# Estimates from a network trained on simulations for real and hypothetical materials (not simulated directly)

Formula & Symmetry & Method & Hole polaron stabilization energy [meV] \\
\hline
Na$_{2}$ZnGe$_{2}$S$_{6}$ & Cc, No. 9 & ML-r²SCAN & 86 \\
NaSrP$_{3}$O$_{9}$ & P-1, No. 2 & ML-r²SCAN & 473 \\
SrTa$_{2}$N$_{4}$ & Cc, No. 9 & ML-r²SCAN & 197 \\
Na3FeAs2 & C2/c & ML-r²SCAN+rVV10 and r²SCAN & 26.9 \\
Na$_{4}$MgSi$_{2}$Se$_{6}$ & C2, No. 5 & ML-r²SCAN & 95 \\
Ga$_{2}$SeO$_{6}$ & Pnnm, No. 58 & ML-r²SCAN & 290 \\
FeTaSi$_{2}$O$_{8}$ & I-4m2, No. 119 & ML-r²SCAN & 283 \\
Ba$_{2}$HfZrN$_{4}$ & P-1, No. 2 & ML-r²SCAN & 118 \\